At the ML-r2SCAN+U level, MnMgP2O7 [C2] shows an elastic constant (C13) of 93 GPa.